Surrogate-model predictions

BN (F-43m), selenium at the nitrogen position next to chlorine at an interstitial site; ML-predicted hybrid DFT (HSE06); complex binding energy for Se_N[+1] + Cl_i[0] -> (Se_N-Cl_i)[+1] (> 0 is attractive) 0.24 eV
Si-I, substitutional silver impurity next to a substitutional silver impurity; estimated hybrid DFT (HSE06); complex binding energy for Ag_Si[0] + Ag_Si[0] -> (Ag_Si-Ag_Si)[0] (> 0 is attractive) 1.71 eV